Machine-learning estimates, not calculations

compound, symmetry, system, theory, result
HfO2, Pca21, Zr on Hf's site next to interstitial Mn, estimated HSE06, binding energy (positive if they attract) (Zr_Hf(0) + Mn_i(+4) → Zr_Hf–Mn_i(+4)) 0.05 eV
alpha-Al2O3, R-3c, Fe on Al's site next to Ga on Al's site, ML-predicted HSE06, binding energy (positive if they attract) (Fe_Al(0) + Ga_Al(0) → Fe_Al–Ga_Al(0)) 0 eV